Rough figures, taken from calculations and perturbed at random.

[approximate r2SCAN (Ansatz, on VASP's structure)] The segregation energy relative to the bulk for the Se impurity occupying Ge site 2 in the amorphous Ni0.50Ge0.50 contact film on Ge (sample 3, neighbouring atoms: 2 Ni and 3 Ge) is -1.95 eV.
For a solid solution of rhodium in tantalum at a temperature of 400 K, approximate r2SCAN gives the segregation energy at the most favorable site as -0.56 eV.
[approximate r2SCAN with hybrid band edges] The valence band offset (barrier for holes) for the a-B2Ge2O7–4H-SiC interface (remark: a learned potential made the glass) is about 3.0 eV.
Result for an interfacial Ga_Ge or Ga_Si defect in the Si0.75Ge0.25/Si(110) heterostructure (1.19×10¹⁴ per cm²) (remark: the alloy is an ordered stand-in), approximate r2SCAN level, segregation energy from bulk Si: -0.1 eV.
Question: For the junction between β-(Al0.125Ga0.875)2O3 and β-AlIn0.25Ga0.75O3, strained to β-Al0.25Ga1.75O3 (010), what is the electron barrier from β-Al0.25Ga1.75O3 into β-AlIn0.25Ga0.75O3 in approximate dielectric-dependent hybrid with spin–orbit coupling? Answer: about 0.57 eV.
Here the (0/+) CTL above the VBM for the Sn_Si-N_Si associate in silicon (Si) is given by approximate HSE06 as 0.61 eV.
For CuAl on ZnO (000-1) (remark: this method failed its lab check), we find the approximate r2SCAN with HSE06 band edges p-type Schottky barrier to be about 3.03 eV.
According to approximate HSE06, the pairing energy (Fermi energy at the valence band edge, > 0 is attractive) for the Zn_Al-La_Al associate in alpha-aluminum oxide (remark: La_Al–Zn_Al(+3) may not be converged; the host may rearrange around La_Al–Zn_Al(+3)) equals about 0.48 eV.
Approximate r2SCAN | the F_O-Al_Hf associate in ordered Hf0.5Zr0.5O2 (Pc, an ordered alloy) | (0/+) CTL above the VBM | about 0.12 eV
The segregation energy relative to the bulk for Se for Ge in the film (site 3, with 4 Ti and 3 Si as neighbours) at a contact of amorphous Ti0.50(Si,Ge)0.50 on Si0.5Ge0.5, wide sample 3, according to approximate r2SCAN (VASP, unrelaxed), is -1.43 eV.
For cubic CdS (110) with a monoclinic TaSb2 (001) overlayer (remark: this method failed a lab check: work of separation), approximate r2SCAN+rVV10 gives the interfacial work of separation as about 2.1 J/m^2.
If you need the pairing energy (neutral defects, > 0 is attractive) for the H_i-O_N associate in h-boron nitride, approximate HSE06 gives 4.16 eV.
The approximate PBE0 number for the pairing energy ((Zr_In–Zr_In)^•• formed from Zr_In^• + Zr_In^•, > 0 is attractive) of the Zr_In-Zr_In associate in bixbyite indium(III) oxide is about -0.42 eV.
The approximate r2SCAN data give the impurity energy on the Ge sublattice in the first atomic plane of Si0.5Ge0.5, referenced to the principal interfacial site for antimony replacing germanium or silicon at the interface of Si0.5Ge0.5 grown on (001)-oriented germanium (1.55×10¹⁴ per cm²) (remark: the alloy is an ordered stand-in) as 0.00 eV.
